Machine-learning estimates, not calculations

* hexagonal WC(11-20)/hexagonal ZrTe(10-11) interface: ML-r2SCAN+rVV10 work of separation (WoS) 3.98 J/m^2
* hexagonal LiO(10-12)/cubic NaBr(100) interface: ML-r2SCAN+rVV10 work of separation (WoS) 0.64 J/m^2
* cubic LiZn(110)/cubic Si(110) interface: ML-r2SCAN+rVV10 (remark: this method failed a lab check: work of separation) work of separation (WoS) 2.16 J/m^2
* orthorhombic ScAlO₃(001)/cubic Bi₁₂GeO₂₀(110) interface: ML-r2SCAN+rVV10 work of separation (WoS) 1.11 J/m^2
* W(111) (Im-3m)/hexagonal YSi₂(10-11) interface: ML-r2SCAN+rVV10 work of separation (WoS) 3.92 J/m^2
* R-3m Bi(01-12) on Pm-3m NbRh3(111): ML-r2SCAN+rVV10 work of separation (WoS) 2.68 J/m^2
* V(110) on C(110) (diamond structure): ML-r2SCAN+rVV10 (remark: this method failed its lab check) interfacial cleavage energy 7.2 J/m^2
* orthorhombic Ru₅Si₃(010)/cubic Na(100) interface: ML-r2SCAN+rVV10 work of separation (WoS) 1.64 J/m^2